According to ML-r2SCAN, Ti3Zn2In (space group P4/mmm) has a G of 65 GPa.
According to ML-r2SCAN, Hf$_3$O$_3$As$_2$ (space group Cmcm, no. 63) has a G of 62 GPa.